ML estimates for possibly hypothetical materials (not simulated directly).

compound & functional & remark & ideal work of separation [J/m²] \\
\hline
Fe(110)/V-terminated V₃Si(001) & ML-r2SCAN+rVV10 & this method failed a lab check & 4.4 \\
Ir(001)/LiTaO₃(101̄0) & ML-r2SCAN+rVV10 & this method failed a lab check & 1.5 \\
Al₃Sc(111)/NbN(001) & ML-r2SCAN+rVV10 & this method failed a lab check & 1.8 \\
Al₃Sc(111)/LaOCl(001) & ML-r2SCAN+rVV10 & this method failed a lab check & 0.3 \\
CuPd(110)/Ti₂N(110) & ML-r2SCAN+rVV10 & this method failed a lab check & 3.7 \\
Au(111) on Al-ended V2AlC(0001) (211 MAX structure) & ML-r2SCAN+rVV10 & this method failed a lab check & 3.1 \\
Ag(001)/YOF(0001) & ML-r2SCAN+rVV10 & this method failed a lab check & 0.4 \\
CuZn(110) on LaOCl(001) (matlockite structure) & ML-r2SCAN+rVV10 & this method failed a lab check & 0.3 \\
Nb(110) on Pd2Si(0001) (Fe2P structure) & ML-r2SCAN+rVV10 & this method failed a lab check & 3.7 \\
Pb(111)/ZnO(101̄0) & ML-r2SCAN+rVV10 & this method failed a lab check & 0.8 \\
Ag(001)/LiGaO₂(100) & ML-r2SCAN+rVV10 & this method failed a lab check & 1.3 \\
Ag(001)/CoSi(001) & ML-r2SCAN+rVV10 & this method failed a lab check & 2.2 \\
Au(111)/BAs(110) & ML-r2SCAN+rVV10 & this method failed a lab check & 1.6 \\
CuAu(101)/Si-terminated RuSi(111) & ML-r2SCAN+rVV10 & this method failed a lab check & 2.6 \\
Sr(111)/WSi₂(001) & ML-r2SCAN+rVV10 & this method failed a lab check & 2.3 \\
Tl(0001)/Nb₂O₅(110) & ML-r2SCAN+rVV10 & this method failed a lab check & 0.6 \\
NiAl(110) on HfSi(111) (FeB structure) & ML-r2SCAN+rVV10 & this method failed a lab check & 2.9 \\
Cu₃Au(111)/CeO₂(110) & ML-r2SCAN+rVV10 & this method failed a lab check & 1.1 \\
CoAl(110)/brookite-type TiO₂(001) & ML-r2SCAN+rVV10 & this method failed a lab check & 1.4 \\
Ag(111)/TaB(111) & ML-r2SCAN+rVV10 & this method failed a lab check & 2.6 \\
Bi(0001)/Sr-terminated SrHfO₃(101) & ML-r2SCAN+rVV10 & this method failed a lab check & 0.4 \\
Pt₃Sn(111)/N-terminated Ti₃AlN(111) & ML-r2SCAN+rVV10 & this method failed a lab check & 3.4 \\
Re(0001)/SrVO₃(110) & ML-r2SCAN+rVV10 & this method failed a lab check & 1.8 \\
Re(0001)/layered boron nitride-type BN(0001) & ML-r2SCAN+rVV10 & this method failed a lab check & 0.6 \\